Approximate values from a learned model for known or invented materials

When the CdSe(10-10)–WIr interface is calculated with ML-r2SCAN with HSE06 band edges (remark: this method failed a lab check), the n-SBH is -0.17 eV.
We ran ML-r2SCAN with HSE06 band edges on CaMg2 on diamond(111) (remark: this method failed a lab check) and found that its n-SBH is 4.12 eV.
We ran ML-r2SCAN with HSE06 band edges on the InP(100)–La4Rh3 interface (remark: this method failed a lab check) and found that its n-SBH is -0.01 eV.
When the Si(100)–YAu interface, with segregated In is calculated with ML-r2SCAN with HSE06 band edges (remark: this method failed a lab check), the n-SBH is 0.20 eV.